Values estimated by a neural network for possibly hypothetical materials (not simulated directly)

## monoclinic PuPbCl6 (C2/m)
ML-r2SCAN+rVV10 shifted to the HSE06 gap results
birefringence at a wavelength of 589 nm: 0.240

## trigonal Na2Ca2Sr3As4 (P-3m1)
ML-r2SCAN shifted to the HSE06 gap results
birefringence at a wavelength of 589 nm: 0.110

## hexagonal C15H15Hf (P63/m)
ML-r2SCAN shifted to the HSE06 gap results
birefringence at a wavelength of 589 nm: 0.087

## monoclinic BiYK2Te4 (P2/m)
ML-r2SCAN+rVV10 shifted to the HSE06 gap results
birefringence at a wavelength of 589 nm: 0.76

## orthorhombic CuTbUTe3 (Pnma)
ML-r2SCAN shifted to the HSE06 gap results
birefringence at a wavelength of 589 nm: 0.40

## tetragonal Cu2Mn2Y2CaO11 (I4/mmm)
ML-r2SCAN shifted to the HSE06 gap results
birefringence at a wavelength of 589 nm: 0.56

## orthorhombic PrHSe2O6 (Pca21)
ML-r2SCAN+rVV10 shifted to the HSE06 gap results
birefringence at a wavelength of 589 nm: 0.071

## triclinic C19H15N3O3 (P-1)
ML-r2SCAN shifted to the HSE06 gap results
birefringence at a wavelength of 589 nm: 0.55

## monoclinic Mo2TlO2Cl7 (Cm)
ML-r2SCAN+U shifted to the HSE06 gap results
birefringence at a wavelength of 589 nm: 0.148

## monoclinic VTiTlCl6 (C2/c)
ML-r2SCAN+U+rVV10 shifted to the HSE06 gap results
birefringence at a wavelength of 589 nm: 0.082

## orthorhombic Cs3SbTe4 (Pnma)
ML-r2SCAN+rVV10 shifted to the HSE06 gap results
birefringence at a wavelength of 589 nm: 0.190

## rhombohedral V2YCsS6 (R-3m)
ML-r2SCAN+rVV10 shifted to the HSE06 gap results
birefringence at a wavelength of 589 nm: 0.76

## trigonal ZrBeTeO6 (P-31c)
ML-r2SCAN shifted to the HSE06 gap results
birefringence at a wavelength of 589 nm: 0.055

## monoclinic Au5Tl9Rb6F30 (P21/c)
ML-r2SCAN+U shifted to the HSE06 gap results
birefringence at a wavelength of 589 nm: 0.057

## triclinic ordered Cs1.5KRb1.5NaO4 (P-1)
ML-r2SCAN shifted to the HSE06 gap results
birefringence at a wavelength of 589 nm: 0.078

## triclinic AgScF6 (P-1)
ML-r2SCAN shifted to the HSE06 gap results
birefringence at a wavelength of 589 nm: 0.31